Surrogate-model predictions

ML-predicted r2SCAN+rVV10 run on Pm-3m ScAl3(110) on P-6m2 NbN(10-12) finished: interface separation energy = 3.68 J m-2
ML-predicted r2SCAN+rVV10 run on cubic lead telluride (100) on top of rhombohedral barium hexafluorotitanate (101̄0) finished: interface separation energy = 0.2 J m-2